Predictions of a model fitted to DFT for known or invented materials (not calculations).

B8ScV3 in P6/mmm, (10-14) facet; ML-r2SCAN; work function: 4.45 eV
Hf2KS4 in P21/m, (001) facet; ML-r2SCAN; work function: 1.34 eV